Estimates, from a fitted model

# ML-estimated polycrystalline shear modulus [GPa]
Mn1.95Cu0.05AlB2 is 100
CsDyGeS4 is 14
Fe$_6$MnTb$_2$ is 54
Fe$_{0.98}$Ni$_{0.02}$ is 78
Cs$_3$N is 3.8
AlSb$_{0.6}$As$_{0.4}$ is 36
Ca$_4$Co$_2$O$_{13}$Se$_2$ is 58
monoclinic S$_7$Zr$_8$ (C2/m) is 58
Al6P is 40
Ti$_{0.8}$Al$_{0.2}$B$_{1.97}$ is 220
CF$_6$Sc is 14
Mg$_2$Si$_{0.7821}$Ge$_{0.0079}$Sn$_{0.2}$Sb$_{0.01}$ is 44
Nb$_2$OSi$_2$ is 100
GdTaRh2 is 46
MgS$_4$Y$_2$ is 24
Cr2IrMoO8 is 100
hexagonal C$_3$NiTa$_4$ (P6$_3$/mmc) is 150
Ir$_2$Nd$_2$O$_{34}$P$_9$Pr$_3$ is 42
SbFeO3 is 49
BaCsF$_3$ is 16
OSnTi$_2$ is 48
Ti$_{1.044}$Al$_{1.95}$Si$_{0.0054}$Ge$_{0.0006}$ is 80
cubic Fe$_{2.4}$Co$_{0.6}$Si (Fm-3m) is 90
AlN$_3$Ta$_4$ is 120